crystal & space group & system & method & ΔEf [eV] \\
\hline
Cu2O6UZn & Fm-3m, No. 225 & neutral Cu vacancy, copper chemical potential at its upper limit & ML-r2SCAN meta-GGA & 2.44 \\
B6Nb2Ti & R-3m, No. 166 & neutral B vacancy, boron chemical potential at its upper limit & ML-r2SCAN meta-GGA & 0.79 \\
As2RbSc4Te3 & P-6m2, No. 187 & neutral Rb vacancy, rubidium chemical potential at its upper limit & ML-r2SCAN meta-GGA & 1.16 \\
NaLa(WO4)2 & P-1 & neutral W vacancy, W-rich & ML-r2SCAN meta-GGA & 12.97 \\
CaMo6O8 & R-3, No. 148 & neutral O vacancy, oxygen chemical potential at its upper limit & ML-r2SCAN meta-GGA & 4.67 \\
GaSn7 & P-43m, No. 215 & neutral Ga vacancy, gallium chemical potential at its upper limit & ML-r2SCAN meta-GGA & 1.29 \\
O6RhSr4 & R-3c, No. 167 & neutral O vacancy, oxygen chemical potential at its upper limit & ML-r2SCAN meta-GGA & 3.60 \\
Al8As7Sb & I-43d & neutral Sb vacancy, Sb-rich & ML-r2SCAN meta-GGA & 3.77 \\
silver thioarsenate (Ag3AsS4) & P21/m, No. 11 & neutral Ag vacancy, silver chemical potential at its upper limit & ML-r2SCAN meta-GGA & 0.70 \\
Hf7Li8NbS16 & R3m, No. 160 & neutral Hf vacancy, hafnium chemical potential at its upper limit & ML-r2SCAN meta-GGA & 1.05 \\
MgNiPt & Cmcm, No. 63 & neutral Mg vacancy, magnesium chemical potential at its upper limit & ML-r2SCAN meta-GGA & 2.45 \\
Bi4CdIn4Te & R3m, No. 160 & neutral Te vacancy, tellurium chemical potential at its upper limit & ML-r2SCAN+rVV10 & 2.22 \\
AgBe2GaSe4 & I-42m, No. 121 & neutral Ag vacancy, silver chemical potential at its upper limit & ML-r2SCAN meta-GGA & 0.82 \\
Ge2O5Zn & P-1, No. 2 & neutral O vacancy, oxygen chemical potential at its upper limit & ML-r2SCAN meta-GGA & 3.96 \\
CaCo3Hf4O12 & Im-3, No. 204 & neutral O vacancy, oxygen chemical potential at its upper limit & ML-r2SCAN+U & 6.15 \\
AlCY3 & Pm-3m, No. 221 & neutral C vacancy, carbon chemical potential at its upper limit & ML-r2SCAN meta-GGA & 1.40 \\
Ba2RuSe4 & I4/mmm & neutral Se vacancy, Se-rich & ML-r2SCAN meta-GGA & 1.27 \\
AgBaO4V & Pnma, No. 62 & neutral vanadium vacancy, vanadium chemical potential at its upper limit & ML-r2SCAN meta-GGA & 12.10 \\
Ir2ScSi2 & I4/mmm, No. 139 & neutral Sc vacancy, scandium chemical potential at its upper limit & ML-r2SCAN meta-GGA & 3.73 \\
Cu2La3O8Y & P4mm, No. 99 & neutral La vacancy, lanthanum chemical potential at its upper limit & ML-r2SCAN meta-GGA & 11.11 \\
CoO8Rh4Sn & F-43m, No. 216 & neutral Sn vacancy, tin chemical potential at its upper limit & ML-r2SCAN meta-GGA & 1.64 \\
LaPtO3 & Pnma & neutral O vacancy, O-rich & ML-r2SCAN meta-GGA & 2.34 \\
Ca3GeSe & Pnma & neutral Ca vacancy, Ca-rich & ML-r2SCAN meta-GGA & 1.95 \\
C3GaNSi3 & Cm, No. 8 & neutral C vacancy, carbon chemical potential at its upper limit & ML-r2SCAN meta-GGA & 3.78 \\
Si4Ge2Se3S9 & P21/c & neutral S vacancy, S-rich & ML-r2SCAN+rVV10 & 1.62 \\
Al4O3S9V4 & C2, No. 5 & neutral Al vacancy, aluminum chemical potential at its upper limit & ML-r2SCAN meta-GGA & 4.18 \\
Eu3MgO14Os4 & C2, No. 5 & neutral O vacancy, oxygen chemical potential at its upper limit & ML-r2SCAN meta-GGA & 3.36 \\
ordered Sr0.5Ca0.5Te & P4/mmm, No. 123 & neutral Te vacancy, tellurium chemical potential at its upper limit & ML-r2SCAN meta-GGA & 4.55 \\
SbInS2 & P21/m & neutral Sb vacancy, Sb-rich & ML-r2SCAN+rVV10 & 0.84 \\
MnPSc & Immm, No. 71 & neutral Mn vacancy, manganese chemical potential at its upper limit & ML-r2SCAN meta-GGA & 0.99 \\
Bi2MoO6 & Aea2, No. 41 & neutral Bi vacancy, bismuth chemical potential at its upper limit & ML-r2SCAN meta-GGA & 6.14 \\
Ti8MoC6S2 & Cm & neutral S vacancy, S-rich & ML-r2SCAN meta-GGA & 3.46 \\